These notes report only estimates from a machine-learned model of what the named methods would give, not calculations or measurements. Some random noise has been added.

Property: interstitial binding energy (relative to the existing neutral cluster and a distant neutral interstitial, positive if bound); system: the Ag_i defect attached to a vacant site bordered by three Te in substitutional positions in Ge; ML-estimated HSE06 value: 1.8 eV.
With ML-estimated HSE06, the defect-pair binding energy (all species neutral, positive for attraction) for one Ca atom in place of a host Ge atom and Na on the Ge sublattice side by side in SiGe, ordered as zinc blende (the real alloy is random) is about 2.7 eV.
For substitutional Co on the Si site directly beside substitutional Mg on the Ge site in SiGe (F-43m), the pair dissociation energy (energy needed to split the neutral pair into isolated neutral defects) at the ML-estimated HSE06 level of theory is 1.06 eV.
According to ML-estimated HSE06, the interstitial trapping energy for an interstitial Cl atom added to the vacancy-dopant cluster P4V in germanium (remark: all defects neutral) equals 2.1 eV.
For the pairing energy (isolated neutral defects minus neutral pair, positive if bound) for substitutional Mn on the Si site adjacent to a single Te atom replacing Si in Si, the ML-estimated HSE06 value is about 2.45 eV.
Note on a complex of the Zr-on-Si substitution and the Ca-on-Ge substitution at nearest-neighbour separation in SiGe: pair binding strength (energy by which the neutral pair lies below its separate neutral constituents) with ML-estimated HSE06 is about 2.7 eV.
With exchange and correlation described by ML-estimated HSE06, the pair binding energy (energy of the isolated neutral defects minus that of the neutral pair) for the C interstitial next to the Bi_Si substitutional defect in SiGe is 0.69 eV.
Note on SiGe, ordered as zinc blende (the real alloy is random) containing Zn occupying one Si site and one Ag atom in an interstitial position as nearest neighbours: binding energy (cost of moving the two defects far apart, all species neutral) with ML-estimated HSE06 is 2.1 eV.
ML-estimated HSE06 puts the overall cluster binding energy (all species neutral, positive when more stable than the fully separated parts) for the dopant-decorated vacancy As2Be2V in silicon at 6.9 eV.
ML-estimated HSE06 | a vacancy with four Te on neighbouring lattice sites in germanium after capturing the Mn interstitial | sequential binding energy (energy with which the preformed neutral cluster holds one further neutral interstitial) | 1.1 eV
Next is the Co interstitial and the O interstitial in adjacent positions in the silicon lattice, where ML-estimated HSE06 puts the neutral binding energy (referenced to the two isolated neutral defects, positive if pairing is favoured) at 0.5 eV.
